{"compound": "La2YF9", "space_group": "P21/c", "method": "ML-r2SCAN", "electronic permittivity by r2SCAN": 2.56}
{"compound": "tetragonal MnFe2Cl6", "space_group": "#136", "method": "ML-HSE06", "electronic permittivity": 3.39}
{"compound": "rhombohedral V3InP6S16O8", "space_group": "#146", "method": "ML-r2SCAN", "electronic permittivity": 4.47}
{"compound": "Gd3TiO6", "space_group": "Ia-3", "method": "ML-r²SCAN and HSE06", "electronic permittivity": 4.07}
{"compound": "orthorhombic Cr3SbO7", "space_group": "#19", "method": "ML-HSE06", "electronic permittivity": 4.68}
{"compound": "rhombohedral KIn5Te2S4", "space_group": "#167", "method": "ML-r2SCAN", "electronic permittivity": 6.59}
{"compound": "monoclinic SrMnO3", "space_group": "#14", "method": "ML-r2SCAN", "electronic permittivity by r2SCAN": 5.45}
{"compound": "rhombohedral KLuO2", "space_group": "#166", "method": "ML-r2SCAN", "electronic permittivity by r2SCAN": 3.42}
{"compound": "monoclinic LiCu3MgSi2S7", "space_group": "#9", "method": "ML-HSE06", "electronic permittivity": 5.35}
{"compound": "trigonal SrGeMoO6", "space_group": "#163", "method": "ML-HSE06", "electronic permittivity": 3.99}
{"compound": "cubic Cd2TiO4", "space_group": "#227", "method": "ML-HSE06, on the structure from r²SCAN", "electronic permittivity in HSE06": 4.08}
{"compound": "tetragonal Ba4Cr3MoO16", "space_group": "#141", "method": "ML-r2SCAN", "electronic permittivity by r2SCAN": 3.28}